| compound | symmetry | theory | remark | ω_max(Γ) [cm-1] |
|---|---|---|---|---|
| Tb3Tm2P15S30 | P-1 | ML-r2SCAN+rVV10 | without LO-TO splitting | 595 |
| AgPtS4 | P3 | ML-r2SCAN+rVV10 | without LO-TO splitting | 463 |
| LaAgCdAs2 | P3m1 | ML-r2SCAN | without LO-TO splitting | 178 |
| InTcO5 | P-1 | ML-r2SCAN+rVV10 | without LO-TO splitting | 971 |
| RhAsS | Pmn2_1 | ML-r2SCAN+rVV10 | without LO-TO splitting | 395 |
| Y2CBr2 | R-3m | ML-r2SCAN+rVV10 | without LO-TO splitting | 518 |
| Sc7InC2SeN | Pm-3m | ML-r2SCAN | without LO-TO splitting | 561 |
| Na2AlSi3SbO11 | P63mc | ML-r2SCAN+rVV10 | without LO-TO splitting | 1115 |
| Y5Ta2Ru3O16 | Cmm2 | ML-r2SCAN | without LO-TO splitting | 779 |
| MgMoF8 | P-3 | ML-r2SCAN | without LO-TO splitting | 752 |
| Ge2OBr2 | Fddd | ML-r2SCAN | without LO-TO splitting | 619 |
| Sc2BP3O12 | C2/m | ML-r2SCANh | without LO-TO splitting | 1325 |
| lithium pertechnetate | I4_1/a | ML-r2SCAN | without LO-TO splitting | 961 |
| ZnIn2GeN4 | P-4 | ML-r2SCAN | without LO-TO splitting | 693 |
| Sr2MnSeO6 | Fm-3m | ML-r2SCAN+U | without LO-TO splitting | 717 |
| Na4LaCe3S8 | R-3m | ML-r2SCAN+rVV10 | without LO-TO splitting | 271 |
| La3Pt4Rh4 | Immm | ML-r2SCAN | without LO-TO splitting | 224 |
| Co9Sn3Pt16O8 | Cmc2_1 | ML-r2SCAN+U | without LO-TO splitting | 607 |
| Cu3BaSe4 | P-43m | ML-r2SCAN | without LO-TO splitting | 230 |
| Ti16Nb2Al4Co3 | P2/m | ML-r2SCAN | without LO-TO splitting | 367 |
| Hf2Pd2AlSb | I-42d | ML-r2SCAN | without LO-TO splitting | 291 |
| CsPrTeBr2 | Pnma | ML-r2SCAN+rVV10 | without LO-TO splitting | 172 |
| barium bismuth titanate | Cmm2 | ML-HSE06 | without LO-TO splitting | 854 |
| Bi14Te13O8 | P-31m | ML-r2SCAN+rVV10 | without LO-TO splitting | 481 |
| Zr5Al3Pt2 | P-6m2 | ML-r2SCAN | without LO-TO splitting | 328 |
| CaLa3VO8 | Cmcm | ML-r2SCAN | without LO-TO splitting | 867 |
| La2Zr5InN5 | P-3m1 | ML-r2SCAN | without LO-TO splitting | 527 |
| LaY15O24 | C2 | ML-r2SCAN | without LO-TO splitting | 587 |
| AmHfNbO6 | Pna2_1 | ML-PBE0 | without LO-TO splitting | 822 |
| MgScF5 | C2/c | ML-r2SCAN | without LO-TO splitting | 606 |
| Sr3NiIrO6 | C2/c | ML-PBEsol+U | without LO-TO splitting | 638 |
| Hf2SnP | R3m | ML-r2SCAN | without LO-TO splitting | 361 |